These calculated values have been blurred a little, so none is exact

| crystal | space group | case | method | remark | result |
|---|---|---|---|---|---|
| α-Al₂O₃ | - | Zr-on-Al substitution paired with a Ca-on-Al substitution | approximate HSE06 hybrid DFT | - | E(0/-1) - E_VBM 6.78 eV |
| wurtzite GaN | P63mc | In on Ga's site next to Mg on Ga's site | approximate HSE06 hybrid DFT | a level of In_Ga–Mg_Ga(0) may be missing | pair binding energy ((In(Ga)-Mg(Ga))⁰ formed from In(Ga)⁰ + Mg(Ga)⁰, > 0 is attractive) -0.26 eV |
| wurtzite AlN | P63mc | vacancy of Al next to interstitial H | approximate HSE06 hybrid DFT | v_Al can rearrange into a lower defect | pair binding energy (p-type limit, EF = Ev, > 0 is attractive) 1.69 eV |
| alpha-quartz SiO₂ | P3₂21 | F-on-O substitution paired with a B-on-Si substitution | approximate HSE06 hybrid DFT | B_Si–F_O(-2) has rearranged away from the named sites | E(0/-2) - E_VBM 7.47 eV |
| monoclinic ZrO₂ | - | O vacancy paired with a Ta-on-Zr substitution | approximate HSE06 hybrid DFT | - | pair binding energy ((Ta(Zr)-V(O))⁺³ formed from Ta(Zr)⁺¹ + V(O)⁺², > 0 is attractive) -0.42 eV |
| 3C-SiC | F-43m | Si vacancy paired with a N-on-C substitution | approximate HSE06 hybrid DFT | v_Si can rearrange into a lower defect | pair binding energy (neutral defects, > 0 is attractive) 2.32 eV |
| monoclinic HfO2 | P21/c | In on Hf's site next to Mg on Hf's site | approximate HSE06 hybrid DFT | the host may rearrange around In_Hf–Mg_Hf(+2); the host may rearrange around In_Hf–Mg_Hf(+1) | E(+2/+1) - E_VBM 0.95 eV |
| tetragonal TiSrO₃ | I4/mcm | Mg-on-Ti substitution paired with a F-on-O substitution | approximate HSE06 hybrid DFT | sensitive to the host's soft mode; the perfect host can distort, which the reference lacks | pair binding energy ((F(O)-Mg(Ti))⁻¹ formed from F(O)⁺¹ + Mg(Ti)⁻², > 0 is attractive) -0.21 eV |
| beta-Ga2O3 | C2/m | C on O's site next to Hf on Ga's site | approximate HSE06 hybrid DFT | C_O–Hf_Ga(+5) may not be converged; the host may rearrange around C_O–Hf_Ga(+3); the host may rearrange around C_O–Hf_Ga(+5) | E_CBM - E(+5/+3) 2.32 eV |
| cubic GaAs | - | interstitial Li atom paired with a Be-on-Ga substitution | approximate HSE06 hybrid DFT | - | pair binding energy (n-type limit, EF = Ec, > 0 is attractive) 0.26 eV |
| ordered Hf₀.₅Zr₀.₅O₂ | Pc | Y-on-Hf substitution paired with a La-on-Zr substitution, long-range-ordered alloy | approximate HSE06 hybrid DFT | the host may rearrange around La_Zr–Y_Hf(+1); the host may rearrange around La_Zr(+1) | pair binding energy ((La(Zr)-Y(Hf))⁺¹ formed from La(Zr)⁺¹ + Y(Hf)⁰, > 0 is attractive) 1.28 eV |
| wurtzite ZnO | - | Cu-on-Zn substitution paired with a Cl-on-O substitution | approximate HSE06 hybrid DFT | - | E(+1/0) - E_VBM 1.81 eV |
| alpha-quartz GeO2 | P3121 | N on O's site next to Y on Ge's site | approximate HSE06 hybrid DFT | N_O–Y_Ge(+3) can rearrange into a lower defect; N_O–Y_Ge(+3) may not be converged; N_O–Y_Ge can rearrange into a lower defect; the host may rearrange around N_O–Y_Ge(+2); a lower state of N_O–Y_Ge(+3) may be missing | E(+3/+2) - E_VBM 0.28 eV |
| c-Si | - | substitutional Al impurity paired with a substitutional Al impurity | approximate HSE06 hybrid DFT | - | pair binding energy ((Al(Si)-Al(Si))⁻¹ formed from Al(Si)⁻¹ + Al(Si)⁻¹ + h⁺, > 0 is attractive) 0.44 eV |
| garnet Al₅Y₃O₁₂ | - | interstitial Ag diffusion, q=+1 | approximate HSE06 hybrid DFT | - | 3D migration energy barrier Em 1.15 eV |
| diamond-cubic C | - | interstitial Ru diffusion, q=0, unpaired electrons: 2 | approximate r2SCAN meta-GGA | If the spin changes on the way, to 0 unpaired electrons, the barrier in r2SCAN could be as low as 4.01 eV; If the spin changes on the way, to 0 unpaired electrons, the barrier in HSE06 could be as low as 3.85 eV | 3D migration energy barrier Em 4.25 eV |
| ZnGaInO₄ | P2/m | Ga vacancy paired with a Li-on-Zn substitution, long-range-ordered alloy | approximate HSE06 hybrid DFT | Li_Zn–v_Ga(-4) can rearrange into a lower defect; Li_Zn–v_Ga(-4) may not be converged; Li_Zn–v_Ga can rearrange into a lower defect; v_Ga can rearrange into a lower defect | pair binding energy ((Li(Zn)-V(Ga))⁻⁴ formed from Li(Zn)⁻¹ + V(Ga)⁻³, > 0 is attractive) -1.24 eV |
| cubic Y₂O₃ | Ia-3 | N-on-O substitution paired with an Al-on-Y substitution | approximate HSE06 hybrid DFT | - | E(+3/+2) - E_VBM 1.93 eV |
| beta-Si3N4 | P63/m | Ge on Si's site next to O on N's site | approximate HSE06 hybrid DFT | the host may rearrange around Ge_Si–O_N(-3); some electrons of Ge_Si–O_N(-3) may be the host's own; the host may rearrange around O_N(-1) | pair binding energy ((Ge(Si)-O(N))⁻³ formed from Ge(Si)⁻² + O(N)⁻¹, > 0 is attractive) -0.06 eV |